Approximate values: calculated results with some random noise added.

For a system consisting of Cr$_{2}$AlC (0001) on Sb$_{2}$Te$_{3}$ (0001) (remark: this method failed a lab check: a barrier's change between two metals on one substrate), the approximate r2SCAN+rVV10 with HSE06 band edges hole barrier is about 0.55 eV.
Here the hole barrier from the lower sheet into the upper for 1L-InOCl/1L-BN (remark: this method failed a lab check: barrier for holes) is given by approximate r2SCAN+rVV10 with HSE06 band edges as 1.97 eV.
For the Ca-Sn pair (Ca$_{\mathrm{Ga}}$–Sn$_{\mathrm{Ga}}$) in β-Ga$_{2}$O$_{3}$ (C2/m), approximate PBE0 gives the binding energy (positive if they attract) (Ca_Ga(0) + Sn_Ga(+1) → Ca_Ga–Sn_Ga(+1)) as about 0.48 eV.
The transition level above valence band (+1/0) that approximate PBE0 assigns to As on Si's site next to C on O's site in alpha-quartz SiO2 (P3221) (remark: As_Si–C_O(+1) can rearrange into a lower defect; As_Si–C_O can rearrange into a lower defect) is about 3.5 eV.
For reference, the approximate HSE06 top of the highest hop in which the guest moves for vacancy-assisted diffusion of substitutional Sn on C sites in diamond-cubic C (q = -2) (remark: r2SCAN's barrier changed by -0.90 eV from the smaller supercell to the larger, so it may not be converged in the cell's size) is about 10.33 eV.
The predicted metastable transition level above valence band (0/-1) for Ca on Hf's site next to Mg on Hf's site in monoclinic HfO2 (P21/c) (remark: the host may rearrange around Ca_Hf–Mg_Hf(0)), using approximate HSE06, is 2.1 eV.
Result for the interface between VRh$_{3}$ and AlGaAs$_{2}$ (001) (remark: this method failed its lab check), approximate r2SCAN with HSE06 band edges level, electron barrier: about 0.41 eV.
The value we adopt for the approximate HSE06 migration barrier (in all three dimensions) of interstitial Ta (Ta$_{\mathrm{i}}$) diffusion in zincblende BAs (q = 0, unpaired electrons: 1) is 3.1 eV.
Entry for NiSi (001) on MgF$_{2}$ (100) (remark: this method failed a lab check: a barrier's change between two metals on one substrate): approximate r2SCAN+rVV10 with HSE06 band edges hole barrier = about 7.0 eV.
With approximate HSE06, the segregation energy (from the interior of Si) for Zn in place of Ge or Si at the interface of Si on Si0.75Ge0.25(001) (1.66×10¹⁴ per cm²) (remark: the alloy is an ordered stand-in) is -0.3 eV.
Within approximate r2SCAN, the migration barrier (in all three dimensions) for Ti migration by the interstitial mechanism in GaP (F-43m, zinc-blende, charge +1, unpaired electrons: 3) comes to 1.6 eV.
The approximate HSE06 prediction for the segregation energy (from the interior of Ge) of substitutional P on the Ge site at the GaAs/Ge(110) interface (impurity sheet density 1.46×10¹⁴ cm⁻²) is -0.13 eV.
[approximate r2SCAN] The energy relative to the main interface site (in place of Ga, in the first atomic layer of GaAs) for substitutional Be on the Ga or In site at the In$_{0.25}$Ga$_{0.75}$As/GaAs(001) heterointerface (impurity sheet density 1.56×10¹⁴ cm⁻²) is 0.01 eV.
Using approximate HSE06, we find that the transition level above valence band (-3/-4) for the Ta-Zr pair (Ta$_{\mathrm{Hf}}$–Zr$_{\mathrm{Hf}}$) in HfO$_{2}$ (Pca2$_{1}$) (remark: some electrons of Ta_Hf–Zr_Hf(-4) may be the host's own) is about 5.42 eV.
Within the approximate PBE0 approximation, the transition level above valence band (0/-1) for a Sr atom occupying a La lattice site in rhombohedral AlLaO$_{3}$ (R-3c) takes the value 1.08 eV.
